Estimates, from a fitted model

Columns: ML-estimated average atomic volume [Å³]; ML-estimated highest zone-center phonon frequency [cm⁻¹]; ML-estimated thermal conductivity [W/(m K)]
RbP<sub>3</sub>ZnO<sub>9</sub> 15.05, 1265, 1.63
CaFeSbP<sub>2</sub>O<sub>7</sub> 13.60, 1112, 2.01
RbZn<sub>4</sub>Sb<sub>3</sub> 26.7, 181, 2.04
Pd2Bi 18.03, 175, 18.1
P11Se4 23.2, 533, 4.58
Rb2P2Ru2O11 14.84, 1151, 2.65
Y<sub>3</sub>Os<sub>3</sub>Br<sub>4</sub> 24.5, 279, 2.32
SbSe<sub>2</sub>F<sub>6</sub> 18.57, 639, 1.18